According to ML-r2SCAN meta-GGA, crystalline Ti3ZrN4 on amorphous HfO2 with 7 O/nm² between them (remark: a learned potential made the glass; this method failed a lab check) has an eWF of 5.0 eV.

According to ML-r2SCAN with HSE06 band edges, the N_O defect in CsAsTeO6 (P-31c) (remark: further charges may be stable) has an acceptor ionization energy (0/−1) of 2.9 eV.